Approximate values from a learned model for materials that may not exist

Ba4Ta2Cu3I2O10 (P1) | ML-HSE06, on the structure from r²SCAN | electronic contribution to the dielectric constant: 4.50
NaCrF₄ (P2₁/c, No. 14) | ML-HSE06 | electronic contribution to the dielectric constant: 2.16
Ca₃LaMn₂W₂O₁₂ (P1, No. 1) | ML-r²SCAN+U and HSE06 | electronic contribution to the dielectric constant: 4.64
Ag₂Mn(SeO₄)₂·2H₂O (P1̄, No. 2) | ML-r²SCAN+U and HSE06 | electronic contribution to the dielectric constant: 3.02
C₁₀H₁₂N₄O₃ (P2₁, No. 4) | ML-r²SCAN and HSE06 | electronic contribution to the dielectric constant: 2.73
NaTiS₄ (P2₁/c, No. 14) | ML-r²SCAN | ε_∞ (r2SCAN): 6.51
magnesium pyroarsenate (Mg₂As₂O₇) (C2/m, No. 12) | ML-r²SCAN | ε_∞ (r2SCAN): 3.01
K₁₅Ra₄Pa₅Pb₆S₃₀ (C2/m, No. 12) | ML-r²SCAN | ε_∞ (r2SCAN): 5.13
Hg3BeS4 (P-43m) | ML-HSE06 | electronic contribution to the dielectric constant: 7.04
CaAg₂S₂ (P3̄m1, No. 164) | ML-HSE06 | electronic contribution to the dielectric constant: 5.92
CsUTeO6 (Imma) | ML-HSE06 | electronic contribution to the dielectric constant: 3.75
Tl₃TaTe₄ (I4̄3m, No. 217) | ML-r²SCAN and r²SCAN+rVV10 | electronic contribution to the dielectric constant: 9.4
thallium indium diselenide (TlInSe₂) (I4̄2d, No. 122) | ML-r²SCAN and r²SCAN+rVV10 | electronic contribution to the dielectric constant: 7.88
Ba₂SrC₆N₄Cl₂O₆ (P1̄, No. 2) | ML-HSE06 | electronic contribution to the dielectric constant: 2.82
SrTa₂Cu₃MoO₁₂ (P1̄, No. 2) | ML-HSE06 | electronic contribution to the dielectric constant: 4.79
SnSeS (P2₁/c, No. 14) | ML-r²SCAN | electronic contribution to the dielectric constant: 5.81
BiZnF₅ (P2₁/c, No. 14) | ML-r²SCAN | electronic contribution to the dielectric constant: 2.74
SrCaAl4As2S4 (C2/m) | ML-HSE06 | electronic contribution to the dielectric constant: 5.88
UMnAg₅Ge₂S₁₀ (C2, No. 5) | ML-r²SCAN and PBEsol+U | electronic contribution to the dielectric constant: 8.2
Mg₂BeWN₄ (I4̄2m, No. 121) | ML-HSE06 | electronic contribution to the dielectric constant: 5.01
YSiO₃ (R3̄, No. 148) | ML-HSE06, on the structure from r²SCAN+rVV10 | HSE06 electronic dielectric constant: 3.55
LiAl₃Cd₆Cu₂Se₁₂ (I4̄2m, No. 121) | ML-r²SCAN and r²SCAN+rVV10 | electronic contribution to the dielectric constant: 6.34
HfCrTeO₆ (P3̄1c, No. 163) | ML-HSE06 | electronic contribution to the dielectric constant: 4.35
PSbO₄ (I4₁md, No. 109) | ML-r²SCAN+U and HSE06 | electronic contribution to the dielectric constant: 3.62